Properties predicted by machine learning (not first-principles results):

[ML-r²SCAN+rVV10] Ba4OCl6 [P63mc]: phonon cutoff frequency = 378 cm^-1
[ML-r²SCAN+rVV10] ScF2Br [R-3m]: phonon cutoff frequency = 584 cm^-1
[ML-r2SCAN meta-GGA] Rb₂U₂O₇ (rubidium diuranate) [P2₁/c, No. 14]: phonon cutoff frequency = 871 cm^-1
[ML-r²SCAN+U] barium vanadium iridium oxide (BaV₂Ir₂O₇) [C2/m, No. 12]: phonon cutoff frequency = 766 cm^-1